Estimates, from a fitted model

# ML-estimated bandgap [eV]; ML-estimated bulk modulus K [gigapascals]; ML-estimated static permittivity; ML-estimated Debye θ [kelvin]; ML-estimated thermal conductivity [W/(cm K)]
CoI1.9H0.1 3.3 15 6.6 122 0.0151
InAs0.18P0.82 1.2 66 13 288 0.161
K2PdAg2S4 1.6 29 11 196 0.0075
Sn0.1Ca0.9S 3.5 63 13 400 0.0316
CsSiBiTe0.1S3.9 (P21/c, monoclinic) 1.9 20 17 182 0.0051
Sr3Si0.95Ge0.05O (Pnma, orthorhombic) 0.8 53 24 313 0.0095
InP0.81Sb0.19 0.9 64 14 270 0.092
Cs2NaFeBr6 (Fm-3m, cubic) 1.8 18 7.9 145 0.0075